Surrogate-model predictions

P-3m1 MgI2(0001) on R-3m Bi2GeTe4(0001); estimated r2SCAN+rVV10; work of separation: 0.21 J/m²
MAX-phase Ti2GaN (0001) on top of cubic HoTl (100); estimated r2SCAN+rVV10; work of separation: 3.36 J/m²
hexagonal Ti2AlC (0001) on top of SiO2 (001) (P41212); estimated r2SCAN+rVV10 (remark: this method failed a lab check: work of separation); work of separation: 2.98 J/m²
cubic HfC (100) on top of tetragonal SnO2 (110); estimated r2SCAN+rVV10 (remark: this method failed a lab check: work of separation); work of separation: 1.53 J/m²
hexagonal Co (10-10) on top of cubic Rb2Te (110); estimated r2SCAN+rVV10 (remark: this method failed a lab check: work of separation); work of separation: 0.79 J/m²
R-3m RbLuSe2(10-11) on R-3m RbLaS2(10-11); estimated r2SCAN+rVV10; work of separation: 0.52 J/m²
tetragonal V3B2 (201) on top of tetragonal NbP (101); estimated r2SCAN+rVV10; work of separation: 4.34 J/m²
tetragonal SrGa4 (112) on top of rutile RuO2 (100); estimated r2SCAN+rVV10; work of separation: 1.92 J/m²
Fd-3m LaPt2(100) on Pm-3m YZn(100); estimated r2SCAN+rVV10; work of separation: 2.93 J/m²
tetragonal TiAl3 (101) on top of rhombohedral PtTe (0001); estimated r2SCAN+rVV10; work of separation: 1.6 J/m²
monoclinic BaTi2O5 (10-1) on top of tetragonal PbTiO3 (100); estimated r2SCAN+rVV10; work of separation: 1.66 J/m²
tetragonal Ta3B2 (100) on top of cubic TaIr3 (110); estimated r2SCAN+rVV10; work of separation: 5.59 J/m²
F-43m ZrCoBi(110) on R-3m RbSmS2(10-14); estimated r2SCAN+rVV10; work of separation: 1.09 J/m²
CsCl-type TmTl (110) on top of cubic ScAs (100); estimated r2SCAN+rVV10; work of separation: 1.51 J/m²
hexagonal YB2 (10-11) on top of monoclinic Ir4Si5 (001); estimated r2SCAN+rVV10; work of separation: 3.2 J/m²
hexagonal WC (11-20) on top of orthorhombic Ir3Si4 (100); estimated r2SCAN+rVV10; work of separation: 4.02 J/m²
Ca (111) coating on calcium hexaboride-type YB6 (111); estimated r2SCAN+rVV10 (remark: this method has passed no lab check, and failed one on pairs that react); work of separation: 1.7 J/m²
cubic NiAl (111) on top of fcc Cu (100); estimated r2SCAN+rVV10; work of separation: 3.33 J/m²
P4/mmm FePt(001) on Fm-3m Pd(111); estimated r2SCAN+rVV10; work of separation: 4.48 J/m²
Pm-3m FeCo(110) on Pm-3m FeNi3(100); estimated r2SCAN+rVV10; work of separation: 4.83 J/m²
P21/m TaSe3(001) on R32 Ni3S2(01-12); estimated r2SCAN+rVV10; work of separation: 1.48 J/m²
orthorhombic Co2Si (001) on top of cubic GaN (110); estimated r2SCAN+rVV10 (remark: this method failed a lab check: work of separation); work of separation: 2.04 J/m²
R-3m Pt3Te4(0001) on Cmcm YSi(001); estimated r2SCAN+rVV10; work of separation: 1.08 J/m²
ilmenite-type CaSnO3 (10-14) on top of cubic MgAl2O4 (110); estimated r2SCAN+rVV10; work of separation: 2.07 J/m²
hexagonal TiB2 (0001) on top of B2 YAg (111); estimated r2SCAN+rVV10; work of separation: 3.88 J/m²
Pnma GeS(100) on P42/mnm MgH2(101); estimated r2SCAN+rVV10; work of separation: 0.35 J/m²
cubic InSb (110) on top of orthorhombic CaZrO3 (001); estimated r2SCAN+rVV10; work of separation: 0.55 J/m²
hexagonal Dy (10-10) on top of tetragonal Hf2Ge (112); estimated r2SCAN+rVV10; work of separation: 2.78 J/m²
cubic CdTe (111)A on top of pyrite-type RuTe2 (111); estimated r2SCAN+rVV10; work of separation: 1.21 J/m²
tetragonal CuGaSe2 (101) on top of monoclinic ZnV2O6 (001); estimated r2SCAN+rVV10; work of separation: 0.32 J/m²
rock-salt ErAs (100) on top of monoclinic TiO (20-1); estimated r2SCAN+rVV10; work of separation: 1.93 J/m²
P63/mmc SrCuAs(0001) on F-43m AlSb(111)A; estimated r2SCAN+rVV10; work of separation: 1.19 J/m²